Surrogate-model predictions

TaRu (111) on ZnGeP₂ (110)
functional: estimated r2SCAN+rVV10
remark: this method failed a lab check: work of separation
work per unit area to separate the interface into two free surfaces: 3.1 J m⁻²

Fm-3m InTe(111) on Pm-3m YAg(100)
functional: estimated r2SCAN+rVV10
work per unit area to separate the interface into two free surfaces: 2.6 J m⁻²

Pm-3m YAg(110) on P-62m NaO(10-10)
functional: estimated r2SCAN+rVV10
remark: this method failed a lab check: work of separation
work per unit area to separate the interface into two free surfaces: 3.1 J m⁻²

tetragonal MoO₂ (001) on Nb₃Se₄ (10-10)
functional: estimated r2SCAN+rVV10
work per unit area to separate the interface into two free surfaces: 1.6 J m⁻²

ZrN (100) on Pd₃B (001)
functional: estimated r2SCAN+rVV10
work per unit area to separate the interface into two free surfaces: 2.6 J m⁻²

CaCd₂Sb₂ (0001) on RbYS₂ (10-14)
functional: estimated r2SCAN+rVV10
work per unit area to separate the interface into two free surfaces: 0.6 J m⁻²

P-6m2 MoC(10-10) on Fm-3m CdF2(110)
functional: estimated r2SCAN+rVV10
remark: this method failed a lab check: work of separation
work per unit area to separate the interface into two free surfaces: 1.1 J m⁻²

ErSb (100) on Ir₃Ge₇ (100)
functional: estimated r2SCAN+rVV10
work per unit area to separate the interface into two free surfaces: 1.5 J m⁻²

Au (111) on Rb₂P₃ (111)
functional: estimated r2SCAN+rVV10
remark: this method failed a lab check: work of separation
work per unit area to separate the interface into two free surfaces: 0.9 J m⁻²

Fm-3m TaN(100) on P4/mmm CoPt(001)
functional: estimated r2SCAN+rVV10
work per unit area to separate the interface into two free surfaces: 3.8 J m⁻²

Y₂BiO₂ (103) on Hf₂Si (101)
functional: estimated r2SCAN+rVV10
work per unit area to separate the interface into two free surfaces: 2 J m⁻²

tetragonal GeO₂ (100) on rhombohedral MoS₂ (0001)
functional: estimated r2SCAN+rVV10
work per unit area to separate the interface into two free surfaces: 0.3 J m⁻²

RhTe (10-11) on In (001)
functional: estimated r2SCAN+rVV10
work per unit area to separate the interface into two free surfaces: 2 J m⁻²

Cmcm TaB(010) on Pnma NdRhO3(100)
functional: estimated r2SCAN+rVV10
remark: this method failed a lab check: work of separation
work per unit area to separate the interface into two free surfaces: 5.3 J m⁻²

Ac (111) on tetragonal BaTiO₃ (100)
functional: estimated r2SCAN+rVV10
remark: this method failed a lab check: work of separation
work per unit area to separate the interface into two free surfaces: 2.3 J m⁻²

TaAs (001) on YNi₂ (110)
functional: estimated r2SCAN+rVV10
work per unit area to separate the interface into two free surfaces: 4.6 J m⁻²

RbF (100) on CaHCl (001)
functional: estimated r2SCAN+rVV10
work per unit area to separate the interface into two free surfaces: 0.2 J m⁻²

NdCd (111) on MgCl₂ (0001)
functional: estimated r2SCAN+rVV10
remark: this method failed a lab check: work of separation
work per unit area to separate the interface into two free surfaces: 0.3 J m⁻²

VTc (110) on PrSF (001)
functional: estimated r2SCAN+rVV10
remark: this method failed a lab check: work of separation
work per unit area to separate the interface into two free surfaces: 2 J m⁻²

MnPt (001) on PbBrF (001)
functional: estimated r2SCAN+rVV10
remark: this method failed a lab check: work of separation
work per unit area to separate the interface into two free surfaces: 0.7 J m⁻²

BaPd (010) on hexagonal CdSe (11-20)
functional: estimated r2SCAN+rVV10
remark: this method failed a lab check: work of separation
work per unit area to separate the interface into two free surfaces: 1.1 J m⁻²

Ti₃O (10-10) on FeB (001)
functional: estimated r2SCAN+rVV10
work per unit area to separate the interface into two free surfaces: 3.5 J m⁻²

α-W (111) on Pt₃Ge₂ (100)
functional: estimated r2SCAN+rVV10
work per unit area to separate the interface into two free surfaces: 4.5 J m⁻²

α-W (110) on Cu (100)
functional: estimated r2SCAN+rVV10
work per unit area to separate the interface into two free surfaces: 4.5 J m⁻²

Y₅Si₃ (0001) on Zr₅Al₃C (0001)
functional: estimated r2SCAN+rVV10
work per unit area to separate the interface into two free surfaces: 3 J m⁻²

CaZrO₃ (100) on ZnAl₂O₄ (110)
functional: estimated r2SCAN+rVV10
work per unit area to separate the interface into two free surfaces: 2.9 J m⁻²

RbLaO₂ (0001) on Ba₃P₄ (100)
functional: estimated r2SCAN+rVV10
work per unit area to separate the interface into two free surfaces: 0.2 J m⁻²

Fm-3m Rh(100) on Cmcm ZrTe5(010)
functional: estimated r2SCAN+rVV10
work per unit area to separate the interface into two free surfaces: 1.9 J m⁻²

Cu₃Au (100) on ScSb (100)
functional: estimated r2SCAN+rVV10
work per unit area to separate the interface into two free surfaces: 2 J m⁻²

CsF (100) on rhombohedral MoS₂ (0001)
functional: estimated r2SCAN+rVV10
work per unit area to separate the interface into two free surfaces: 0.2 J m⁻²

hexagonal Co (10-11) on CrN (100)
functional: estimated r2SCAN+rVV10
remark: this method failed a lab check: work of separation
work per unit area to separate the interface into two free surfaces: 2.2 J m⁻²

VN (100) on Co₂MnSn (100)
functional: estimated r2SCAN+rVV10
work per unit area to separate the interface into two free surfaces: 4.5 J m⁻²